Rough figures, taken from calculations and perturbed at random

We ran approximate HSE06 on a complex of a vacant O site and F substituting for O at nearest-neighbour separation in monoclinic HfO2 (remark: at or just beyond a band edge in HSE06) and found that its depth of the -2/-3 level below the CBM is -0.07 eV. We ran approximate HSE06 on the N_O-N_O pair in hexagonal La2O3 (remark: a level of N_O–N_O may be missing) and found that its neutral binding energy is 1.03 eV. We ran approximate HSE06 on the Be_Al-Hf_Al pair in wurtzite AlN and found that its binding energy when E_F lies at mid-gap is 0.41 eV. When the -1 state of N(i) in anatase TiO2 is calculated with approximate HSE06, the migration barrier (within the (0 0 1) plane) is 1.97 eV. We ran approximate HSE06 on S on O's site next to interstitial K in α-quartz SiO2 (remark: the host may rearrange around S_O–K_i(-1); the host may rearrange around K_i(-1)) and found that its fixed-charge binding energy (q = -1) is 0.35 eV. We ran approximate HSE06 on the aluminum vacancy in B3 AlAs (remark: v_Al can rearrange into a lower defect) and found that its location of ε(-1/-2) above the valence band edge is 0.98 eV. We ran approximate HSE06 on a single H interstitial paired with the Mo-on-W substitution at nearest-neighbour distance in bulk 2H-WS2 and found that its binding energy (attraction positive) for Mo_W(0) + H_i(-1) → Mo_W–H_i(-1) is 0.28 eV. We ran approximate HSE06 on a complex of Mg substituting for Al and N substituting for O in θ-Al2O3 and found that its stabilization energy of the pair in Mg_Al(-1) + N_O(-1) → Mg_Al–N_O(-2) is -1.19 eV. We ran approximate HSE06 on the nearest-neighbour pair of a single As atom replacing N and one Cd atom in place of a host Ga atom in wurtzite GaN (remark: As_N–Cd_Ga can rearrange into a lower defect) and found that its binding energy (positive if they attract) (between neutral defects) is 0.98 eV. When substitutional Zn on the Cu site directly beside H at an interstitial site in cuprite Cu2O is calculated with approximate HSE06, the E_B (neutral) is 0.46 eV. We ran approximate HSE06 on Si on B's site next to Si on B's site in cubic BN and found that its binding energy (positive if they attract) (Si_B(-1) + Si_B(+1) → Si_B–Si_B(0)) is 2.35 eV. When Al on Hf's site next to W on Hf's site in HfZrO4 [Pc] (an ordered alloy) is calculated with approximate HSE06, the binding energy (positive if they attract) (Al_Hf(0) + W_Hf(+2) → Al_Hf–W_Hf(+2)) is 0.27 eV. When N occupying one O site in the first coordination shell of the H_i defect in zircon-type HfSiO4 is calculated with approximate HSE06 (remark: N_O–H_i(+6) may not be converged; the host may rearrange around N_O–H_i(+6)), the +6/+2 ionization level above the VBM is 1.14 eV. We ran approximate HSE06 on nitrogen substituting for oxygen paired with substitutional zinc on the gallium sublattice in β-Ga2O3 (remark: N_O–Zn_Ga(+6) is lower with its parts further apart; N_O–Zn_Ga(+6) may not be converged) and found that its binding energy evaluated at the host's own trapped hole's level is 1.09 eV. When Ca on Zr's site next to Cl on O's site in m-ZrO2 is calculated with approximate HSE06 (remark: the host may rearrange around Ca_Zr–Cl_O(+3); Ca_Zr–Cl_O(+3) may not be converged; the host may rearrange around Ca_Zr–Cl_O(+2); a lower state of Ca_Zr–Cl_O(+2) may be missing), the position of the +3/+2 level above the VBM is 1.08 eV. When mobile interstitial Pd, q = 0 in Sc2O3 (bixbyite) is calculated with approximate HSE06, the migration barrier (in all three dimensions) is 0.95 eV. We ran approximate HSE06 on In on Si's site next to Sn on Si's site in diamond cubic Si [Fd-3m] and found that its fixed-charge binding energy for In_Si(-1) + Sn_Si(0) → In_Si–Sn_Si(-1) is -0.86 eV. When a complex of substitutional Be on the In sublattice and P replacing an In atom in cubic InP [F-43m] is calculated with approximate HSE06, the neutral-state association energy is 1.59 eV. When Sc on Y moving with a neighbouring V_Y [-3] in Y2O3 (bixbyite) is calculated with approximate HSE06, the hopping barrier for long-range diffusion (in all three dimensions) is 2.84 eV. When the nearest-neighbour configuration of S occupying one C site and the Sn-on-C substitution in C [Fd-3m] is calculated with approximate HSE06 (remark: S_C–Sn_C(-1) has rearranged away from the named sites; the host may rearrange around S_C–Sn_C(-1); S_C–Sn_C(-1) may not be converged), the pair binding energy (S_C(-1) + Sn_C(0) → S_C–Sn_C(-1)) is 1.65 eV. We ran approximate HSE06 on a nearest-neighbor pair of a N interstitial and Si at a C site in 4H-SiC [P63mc] (remark: Si_C–N_i can rearrange into a lower defect) and found that its ε(+1/-1) − E_V is 2.35 eV. We ran approximate HSE06 on nitrogen at an oxygen site beside nitrogen at an oxygen site in rhombohedral LaAlO3 and found that its binding energy (positive if they attract) (N_O(0) + N_O(+1) → N_O–N_O(+1)) is 2.61 eV. We ran approximate r2SCAN on Al(Mg) diffusing via V(Mg) in the -1 charge state in MgO [Fm-3m] (rock-salt) and found that its migration barrier (in all three dimensions) is 1.83 eV. We ran approximate HSE06 on the F-on-O substitution directly beside substitutional Al on the Si site in zircon-type ZrSiO4 and found that its binding energy when E_F lies at mid-gap is 1.26 eV. When F on O's site next to F on O's site in Si2N2O [Cmc21] is calculated with approximate HSE06, the 0/-2 charge-state transition energy above the VBM is 4.13 eV. When Si on interstitial sites in charge state 0 in rhombohedral YOF is calculated with approximate r2SCAN (remark: In r2SCAN a form with the displaced host atom further from the guest, or the host further rearranged, lies up to 0.4 eV below the lowest compact form; In r2SCAN the search met a form with two or more host atoms on other elements' sites, 1.7 eV under the path's top), the migration enthalpy (within the (0 0 1) plane) is 0.81 eV. When a V_O vacancy beside a fluorine atom occupying an oxygen site in wurtzite BeO is calculated with approximate HSE06, the +1/0 thermodynamic level (from VBM) is 7 eV. When interstitially diffusing Pd in charge state 0 in CdTe [F-43m] (zinc-blende) is calculated with approximate r2SCAN, the long-range migration barrier (in all three dimensions) is 0.86 eV. When interstitial F next to N substituting for Ge in germanium is calculated with approximate HSE06, the binding energy when E_F lies at the conduction band's bottom is 0.9 eV. When the -3 state of vacancy-assisted Na on Ca sites (with V_Ca) in CaF2 [Fm-3m] (fluorite-type) is calculated with approximate HSE06 (remark: The guest and the vacancy have formal charges of one sign, so they may repel, and be kept together only by the definition), the migration barrier (in all three dimensions) is 1.71 eV. We ran approximate HSE06 on the nearest-neighbour pair of the O monovacancy and the V_In defect in cubic In2O3 (remark: the host may rearrange around v_In–v_O(+2)) and found that its stabilization energy of the pair in v_In(0) + v_O(+2) → v_In–v_O(+2) is 1.51 eV. When Sc hopping via vacancies in ZnS [F-43m] (zinc-blende, on Zn's site, paired with a vacancy of Zn, charge -1) is calculated with approximate r2SCAN, the diffusion barrier (in all three dimensions) is 1.27 eV.